Rough figures, taken from calculations and perturbed at random

| crystal | space group | system | method | remark | result |
|---|---|---|---|---|---|
| LaAlO3 | - | Ti_int(+4), rhombohedral | approximate r2SCAN | In r2SCAN a form with the displaced host atom further from the guest, or the host further rearranged, lies up to 0.3 eV below the lowest compact form | rate-limiting migration barrier (in all three dimensions) 2.23 eV |
| MgO | Fm-3m | interstitial La diffusion, rock-salt, charge +3 | approximate HSE06 | In r2SCAN a form with the displaced host atom further from the guest, or the host further rearranged, lies up to 0.9 eV below the lowest compact form; The r2SCAN search in 128 sites also met a path whose top is at only about 2.7 eV | migration barrier (in all three dimensions) 4.45 eV |
| WSe2 | - | S_Se bound to a nearest-neighbour Se vacancy in charge state 0, bulk 2H | approximate r2SCAN | - | rate-limiting migration barrier (within the (0 0 1) plane) 3.45 eV |
| monoclinic HfO2 | - | Al_Hf–V_Hf pair, q = -5 | approximate r2SCAN | The guest and the vacancy have formal charges of one sign, so they may repel, and be kept together only by the definition | energy barrier for diffusion (excluding formation) (along [0 0 1]) 2.19 eV |
| hafnon, HfSiO4 | - | Ge_int [+4] | approximate r2SCAN | r2SCAN's barrier changed by +0.46 eV from the smaller supercell to the larger, so it may not be converged in the cell's size | diffusion barrier (along [0 0 1]) 1.36 eV |